Surrogate-model predictions

With ML-predicted r²SCAN+rVV10, we obtain for Pm-3n V3Sb(100) on P-62m Yb3Si5(10-11) an ideal work of separation of 2.85 J/m^2.
Calculations on Imma BaAg2(011) on Fm-3m Ar(110) with ML-predicted r²SCAN+rVV10 (remark: this method failed a lab check: work of separation) yield an ideal work of separation of 0.15 J/m^2.
With ML-predicted r²SCAN+rVV10, we obtain for Cd(0001) on KCl(001) (rock salt structure) (remark: this method failed a lab check: a work of adhesion's change between two substrates) an ideal work of separation of 0.28 J/m^2.
Calculations on a rhombohedral PdCoO₂(011̄5)/cubic SrZrO₃(100) junction with ML-predicted r²SCAN+rVV10 (remark: this method failed a lab check: work of separation) yield an ideal work of separation of 1.61 J/m^2.
Calculations on a NaCl-type NdTe(100)/NaTl-type LiGa(110) junction with ML-predicted r²SCAN+rVV10 yield an ideal work of separation of 0.94 J/m^2.
With ML-predicted r²SCAN+rVV10, we obtain for a hexagonal Pt₂Ge(101̄0)/loellingite FeAs₂(010) junction (remark: this method failed a lab check: work of separation) an ideal work of separation of 2.13 J/m^2.
With ML-predicted r²SCAN+rVV10, we obtain for Pnma Nb2C(100) on Pnma SrCaGe(101) (remark: this method failed a lab check: work of separation) an ideal work of separation of 2.14 J/m^2.
Calculations on a trigonal Zr₅Te₆(101̄0)/orthorhombic Ir₃Si₄(100) junction with ML-predicted r²SCAN+rVV10 yield an ideal work of separation of 1.81 J/m^2.
Calculations on P63/mmc Hf(0001) on Pm-3m KMgH3(110) with ML-predicted r²SCAN+rVV10 (remark: this method failed a lab check: work of separation) yield an ideal work of separation of 1.98 J/m^2.
Calculations on a cubic PdCu₃(110)/orthorhombic RuP₂(001) junction with ML-predicted r²SCAN+rVV10 (remark: this method failed a lab check: work of separation) yield an ideal work of separation of 2.93 J/m^2.
Calculations on a cubic TaC(100)/orthorhombic Ca₂SnO₄(101) junction with ML-predicted r²SCAN+rVV10 (remark: this method failed a lab check: work of separation) yield an ideal work of separation of 1.35 J/m^2.
With ML-predicted r²SCAN+rVV10, we obtain for an orthorhombic Sc₂S₃(001)/cubic YNiBi(110) junction an ideal work of separation of 1.03 J/m^2.
Calculations on I41md TaAs(103) on Pnnm CrB4(100) with ML-predicted r²SCAN+rVV10 yield an ideal work of separation of 3.33 J/m^2.
With ML-predicted r²SCAN+rVV10, we obtain for the interface between K(110) and ZrC(110) (remark: this method has passed no lab check, and failed one on pairs that react) an ideal work of separation of 0.97 J/m^2.
Calculations on a bcc Nb(100)/orthorhombic Rb₂P₃(001) junction with ML-predicted r²SCAN+rVV10 (remark: this method failed a lab check: work of separation) yield an ideal work of separation of 0.44 J/m^2.
Calculations on a rutile IrO₂(100)/cubic antiperovskite K₃AuO(110) junction with ML-predicted r²SCAN+rVV10 (remark: this method failed a lab check: work of separation) yield an ideal work of separation of 1.3 J/m^2.
With ML-predicted r²SCAN+rVV10, we obtain for Fm-3m Cu(100) on P42/mnm IrO2(100) an ideal work of separation of 2.57 J/m^2.
With ML-predicted r²SCAN+rVV10, we obtain for a cubic AlP(110)/cubic Bi₂Sn₂O₇(110) junction an ideal work of separation of 1.36 J/m^2.
With ML-predicted r²SCAN+rVV10, we obtain for a hexagonal La(0001)/α-Ti₂Se(010) junction an ideal work of separation of 2.17 J/m^2.
Calculations on a tetragonal Hf₃Si₂(100)/α-Th(111) junction with ML-predicted r²SCAN+rVV10 yield an ideal work of separation of 2.68 J/m^2.
Calculations on Pm-3m Sr3BiN(110) on Im-3 IrSb3(110) with ML-predicted r²SCAN+rVV10 yield an ideal work of separation of 1.45 J/m^2.
Calculations on a cubic LaTe(100)/cubic CoSi(100) junction with ML-predicted r²SCAN+rVV10 yield an ideal work of separation of 2.23 J/m^2.
Calculations on P6422 TaSi2(0001) on P63/mmc BaAgSb(0001) with ML-predicted r²SCAN+rVV10 (remark: this method failed a lab check: work of separation) yield an ideal work of separation of 0.73 J/m^2.
Calculations on a cubic CoAl(100)/A15 Cr₃Si(100) junction with ML-predicted r²SCAN+rVV10 yield an ideal work of separation of 5.54 J/m^2.